Machine-learning estimates, not calculations

formula & method & remark & work of separation [J/m²] \\
\hline
Cu2SiS3(010) with a PtCoO2(0001) overlayer & ML-estimated r2SCAN+rVV10 & this method failed a lab check: work of separation & 3.4 \\
AuZn(110) with a NbB(001) overlayer & ML-estimated r2SCAN+rVV10 & - & 3.3 \\